Machine-learning estimates, not calculations

P-3m1 Ta2C(0001) on P63mc CdS(10-10) / estimated r2SCAN+rVV10 (remark: this method failed a lab check: work of separation) / interface separation energy 2.26 J m⁻²
W(110) [Pm-3n] with an orthorhombic TiSi(110) overlayer / estimated r2SCAN+rVV10 / interface separation energy 5.54 J m⁻²
orthorhombic Mo2C(101) with an orthorhombic ZrSi2(010) overlayer / estimated r2SCAN+rVV10 / interface separation energy 4.57 J m⁻²
tetragonal Cu2ZnSnS4(001) with a cubic SrN2O6(100) overlayer / estimated r2SCAN+rVV10 / interface separation energy 0.46 J m⁻²
hexagonal Co(0001) with an orthorhombic CaAg(111) overlayer / estimated r2SCAN+rVV10 / interface separation energy 2.42 J m⁻²
trigonal Sc2C(0001) with a trigonal PtTe2(0001) overlayer / estimated r2SCAN+rVV10 / interface separation energy 2.15 J m⁻²
Pm-3m LiTl(111) on Fm-3m BaF2(111) / estimated r2SCAN+rVV10 (remark: this method failed a lab check: work of separation) / interface separation energy 0.7 J m⁻²
cubic KTaO3(100) with a hexagonal Ti(10-10) overlayer / estimated r2SCAN+rVV10 (remark: this method failed a lab check: work of separation) / interface separation energy 1.04 J m⁻²
cubic PrCd(111) with a cubic Al(100) overlayer / estimated r2SCAN+rVV10 / interface separation energy 1.85 J m⁻²
I4/mcm Zr2Si(101) on P21/c NdPO4(010) / estimated r2SCAN+rVV10 (remark: this method failed a lab check: work of separation) / interface separation energy 1.38 J m⁻²
P63mc InN(11-20) on F-43m InP(110) / estimated r2SCAN+rVV10 / interface separation energy 1.25 J m⁻²
P4/mmm CuAu(001) on Pmmn TaNi3(001) / estimated r2SCAN+rVV10 / interface separation energy 3.72 J m⁻²
Fe(110)–sinoite-structured Si2N2O(010) interface / estimated r2SCAN+rVV10 (remark: this method failed its lab check) / work of interfacial separation per unit area 2.69 J m⁻²
trigonal SnS2(0001) with an orthorhombic Na2PtO2(011) overlayer / estimated r2SCAN+rVV10 / interface separation energy 0.59 J m⁻²
tetragonal ZrGeO4(001) with a tetragonal Ba2ZrS4(001) overlayer / estimated r2SCAN+rVV10 / interface separation energy 0.81 J m⁻²
Pm-3m HoRh(110) on Fm-3m Na2S(110) / estimated r2SCAN+rVV10 (remark: this method failed a lab check: work of separation) / interface separation energy 1.25 J m⁻²
Co(0001)–Mg-ended aluminium diboride-structured MgB2(0001) interface / estimated r2SCAN+rVV10 (remark: this method has passed no lab check, and failed one on pairs that react) / work of interfacial separation per unit area 3.17 J m⁻²
P-43m Cu3TaTe4(100) on F-43m LiZnP(110) / estimated r2SCAN+rVV10 / interface separation energy 0.67 J m⁻²
Pm-3m Ti3InN(100) on Fm-3m InTe(110) / estimated r2SCAN+rVV10 / interface separation energy 1.94 J m⁻²
rhombohedral MgB9N(0001) with a cubic Ta(110) overlayer / estimated r2SCAN+rVV10 (remark: this method failed a lab check: work of separation) / interface separation energy 3.88 J m⁻²
tetragonal CuAlS2(110) with a cubic La(111) overlayer / estimated r2SCAN+rVV10 (remark: this method failed a lab check: work of separation) / interface separation energy 1.7 J m⁻²
P63mc CdS(10-10) on Fm-3m CaO(100) / estimated r2SCAN+rVV10 / interface separation energy 0.68 J m⁻²
hexagonal LaCu2(0001) with a hexagonal V2GaC(0001) overlayer / estimated r2SCAN+rVV10 / interface separation energy 3.79 J m⁻²
F-43m BeSe(111)A on P-3m1 SrMg2N2(0001) / estimated r2SCAN+rVV10 / interface separation energy 2.07 J m⁻²